Surrogate-model predictions

Calculations on the Na–vacancy complex (NaHf–VHf) in m-hafnium dioxide with ML-estimated HSE06 hybrid DFT yield a complex binding energy (isolated defects minus complex) for Fermi energy at mid-gap of -1.49 eV. With estimated HSE06 hybrid DFT, we obtain for the Ta–Cl complex (Ta_Ga–Cl_i) in α-gallium(III) nitride a complex binding energy (isolated defects minus complex) for neutral pair from neutral constituents of 1.66 eV. Calculations on the Cr–Si complex (CrSi–SiC) in 4H-carborundum with estimated HSE06 hybrid DFT yield a complex binding energy (isolated defects minus complex) for neutral pair from neutral constituents of 0.73 eV.